Estimated by a model fitted to DFT

{"formula": "zinc-blende GaAs", "sg": "F-43m", "case": "C on As's site next to Mg on Ga's site", "xc": "estimated hybrid DFT (HSE06)", "binding energy of the complex (> 0 is attractive) for n-type limit, E_F = E_c [eV]": -0.15}
{"formula": "HfO2", "sg": "Pca21", "case": "La on Hf's site next to Sn on Hf's site", "xc": "ML-predicted hybrid DFT (HSE06)", "remark": "shallow levels aren't counted", "(3−/1−) transition level below the conduction band [eV]": 1.3}
{"formula": "ZrO2", "sg": "P2_1/c", "case": "vacancy-mediated Te diffusion on the O sublattice, monoclinic, doubly negative", "xc": "estimated hybrid DFT (HSE06)", "migration barrier [eV]": 3.35}
{"formula": "Ga2O3", "sg": "C2/m", "case": "Se_i migration, β-phase, net charge +6", "xc": "surrogate hybrid DFT (HSE06)", "migration barrier [eV]": 2.08}
{"formula": "AlN", "case": "(Cl_i + Li_Al) complex", "xc": "surrogate hybrid DFT (HSE06)", "binding energy of the complex (> 0 is attractive) for Li_Al²⁻ + Cl_i¹⁻ ⇌ (Li_Al–Cl_i)³⁻ [eV]": -0.26}
{"formula": "zircon-type ZrSiO4", "case": "(Ge_Zr + Cl_O) complex", "xc": "ML-hybrid DFT (HSE06)", "remark": "shallow levels aren't counted", "(1−/1+) transition level above the valence band [eV]": 4.34}
{"formula": "diamond cubic Si", "sg": "Fd-3m", "case": "interstitial H next to interstitial Li", "xc": "ML-predicted hybrid DFT (HSE06)", "binding energy of the complex (> 0 is attractive) for E_F = E_v + E_g/2 [eV]": 0.64}
{"formula": "bixbyite Sc2O3", "case": "(H_i + Cl_O) complex", "xc": "ML-estimated hybrid DFT (HSE06)", "binding energy of the complex (> 0 is attractive) for neutral pair from neutral constituents [eV]": 3.56}